# Output of a DFT surrogate for real and hypothetical materials

- triclinic ZnIn6GeTe2As6 in P-1: ML-r2SCAN+rVV10 shifted to the HSE06 gap double refraction for 589 nm light 0.27
- trigonal K2RaMnCl6 in P-3m1: ML-r2SCAN+U+rVV10 shifted to the HSE06 gap double refraction for 589 nm light 0.0156
- triclinic LiTaH4P4O14 in P-1: ML-r2SCAN+U+rVV10 shifted to the HSE06 gap double refraction for 589 nm light 0.076
- triclinic K3Ce2AtBr4Cl8 in P1: ML-r2SCAN+rVV10 shifted to the HSE06 gap double refraction for 589 nm light 0.59